Calculated results with some random noise added

## monoclinic HfO2 (P21/c), In on Hf's site next to Nb on Hf's site
approximate hybrid DFT (HSE06) results
binding energy (positive if they attract) (In_Hf(0) + Nb_Hf(+1) → In_Hf–Nb_Hf(+1)): 0.35 eV

## monoclinic zirconia, N<sub>O</sub>–Ta<sub>Zr</sub> complex
approximate hybrid DFT (HSE06) results
remark: N_O–Ta_Zr(+6) may not be converged
transition level above valence band (+6/+5): -0.03 eV